At the ML-r²SCAN+rVV10 level, bilayer MgBi2O4 (remark: this method failed a lab check) shows a work of separation of 0.397 J/m2.
At the ML-r²SCAN with HSE06's shift level, glassy 38.9Sc2O3·61.1HfO2 (remark: a learned potential made the glass; this method failed a lab check) shows a predicted E_Tauc of 5.43 eV.
According to an ML model of a dielectric-dependent hybrid + SOC, the barium titanate–strontium hafnate heterointerface, pseudomorphic on K0.5Ag0.5NbO3(001) (remark: this method failed a lab check) has an E_c(SrHfO3) - E_c(BaTiO3) of 2.40 eV.
At the ML-HSE06 + SOC level, the AlAsSb (Sb fraction 0.5)–Hg0.0625Zn0.8125Mg0.125Te heterointerface, pseudomorphic on InP(001) (remark: this method failed a lab check) shows an E_v(AlAs0.5Sb0.5) - E_v(Hg0.0625Zn0.8125Mg0.125Te) of -0.07 eV.
According to ML-r2SCAN, wurtz-stannite Cu2MgSiS4 has a CBM effective mass of 0.31 m₀.
At the ML-r²SCAN+rVV10 level, orthorhombic MoAgTaSe6 (Pmn21, #31) shows a ΔE_f of -0.55 eV/atom.
According to ML-r2SCAN, Ba2CuInS4 (C2) has a rigidity modulus of 18.7 GPa.
According to ML-r2SCAN, a (100)-oriented surface of orthorhombic Mg8AgAl2 (Immm, #71) has a surface energy of 0.80 J/m2.
At the ML-r2SCAN level, a neutral N monovacancy in monoclinic Y3AlGaN5 (Pm, #6) (N-rich chemical potentials) shows an energy of formation of 2.12 eV.
According to ML-r²SCAN with HSE06 band edges, a Na antisite on the Ra site in monoclinic Na2RaSi5O12 (P2/c, #13) (remark: further charges may be stable) has a charge-state transition level (-/0) referenced to the VBM of 1.74 eV.
According to ML-r2SCAN, Mn in dilute solid solution in cubic Ir (Fm-3m, #225) has a heat of solution ΔH_sol from the pure element of -0.92 eV.
At the ML-r²SCAN+rVV10 level, orthorhombic distrontium germanide (100) covered by tetragonal ditungsten boride (101) (remark: this method failed a lab check) shows a work of separation of 2.14 J/m2.
At the ML-r²SCAN+rVV10 level, glassy 71.7ZnO·21.4SiO2·7Al2O3 (remark: a learned potential made the glass) shows a modulus of elasticity in tension of 90 GPa.
At the ML-r²SCAN+rVV10 level, orthorhombic CsNa2TeF (Cmcm, #63) shows a CBM effective mass of 0.31 m₀.
According to ML-r2SCAN, the interface between Ir3Mg and a-HfO2 (remark: a learned potential made the glass; this method failed a lab check) has an EWF of 4.00 eV.
According to ML-r²SCAN+U, monoclinic YNb2O6 (C2/m, #12) has a m_h of 3.13 m₀.
According to ML-r²SCAN with HSE06 band edges, the Sc3CoC4/SiGe(110) interface (remark: this method failed a lab check) has an n-type Schottky barrier of 0.59 eV.
According to ML-HSE06, monoclinic RbNaMgSnO4 (P21, #4) has a predicted energy gap of 4.20 eV.
According to ML-r²SCAN with hybrid band edges, the interface between a-Ge0.8Sc0.2O1.9 and AlGaAs2 (remark: a learned potential made the glass; this method failed a lab check) has a conduction-band offset ΔE_c (Ge0.8Sc0.2O1.9 relative to AlGaAs2) of 0.25 eV.
At the ML-r²SCAN+rVV10 level, indium monoselenide (0001) (P-6m2) covered by cubic LiZn(100) (remark: this method failed a lab check) shows a work of separation of 0.64 J/m2.
According to ML-r2SCAN, orthorhombic SrCaSn2 (Pmc21, #26) has a free-carrier plasma frequency of 2.06 eV.
According to ML-r²SCAN with HSE06 band edges, an Y dopant on a Sr site in orthorhombic Sr2Sn (Pnma, #62) (in the growth regime where the defect forms most readily) (remark: further charges may be stable) has a defect formation energy E^f for a mid-gap Fermi level of -0.01 eV.
According to ML-HSE06, an O dopant on a P site in tetragonal ZnP2 (P43212, #96) (remark: further charges may be stable) has a charge-state transition level (0/+) referenced to the VBM of 1.14 eV.
At the ML-r2SCAN level, Y3GeS6 (Cmc21) shows a Drude plasma frequency calculated with r2SCAN of 1.46 eV.